Estimates for ideal, clean interfaces

| formula | theory | remark | ideal work of separation (W_sep) [J/m2] |
|---|---|---|---|
| I4/mmm Y2BiO2(101) on P4/mmm NbIr(110) | ML-estimated r2SCAN+rVV10 | - | 2.54 |
| hexagonal PtSn(10-10) on a cubic VN(100) substrate | ML-estimated r2SCAN+rVV10 | - | 1.06 |
| orthorhombic TiGe2(010) on an orthorhombic Zn2SnO4(001) [spinel (100)] substrate | ML-estimated r2SCAN+rVV10 | this method failed a lab check: work of separation | 1.6 |
| P4/mmm NbIr(100) on Fm-3m Ag(100) | ML-estimated r2SCAN+rVV10 | - | 3.15 |
| D0a TaNi3(001) on an orthorhombic YCuS2(100) substrate | ML-estimated r2SCAN+rVV10 | this method failed a lab check: work of separation | 1.75 |
| cubic CoGa(110) on an orthorhombic Co2Si(001) substrate | ML-estimated r2SCAN+rVV10 | - | 3.27 |
| I-42d CuInSe2(101) on Fm-3m NaCl(100) | ML-estimated r2SCAN+rVV10 | - | 0.19 |
| hexagonal Sc5Ge3(0001) on an orthorhombic Ag2BaSnS4(100) substrate | ML-estimated r2SCAN+rVV10 | this method failed a lab check: work of separation | 2.24 |